Surrogate-model predictions

estimated r2SCAN+rVV10 run on Pm3̄m LaCd(111) on a Pm3̄m VIr₃(110) substrate finished: work of separation = 3.77 J/m²
estimated r2SCAN+rVV10 run on Fd3̄m MgCu₂(110) on a P3₁21 GaAsO₄(011̄2) substrate (remark: this method failed a lab check: work of separation) finished: work of separation = 1.91 J/m²
estimated r2SCAN+rVV10 run on P2₁/m V₂O₅(001) on a Fm3̄m ZrO₂(111) substrate finished: work of separation = 0.51 J/m²
estimated r2SCAN+rVV10 run on MoN(101̄1) (δ-MoN structure) with a Cr(110) overlayer (remark: this method has passed no lab check, and failed one on pairs that react) finished: work of separation = 4.02 J/m²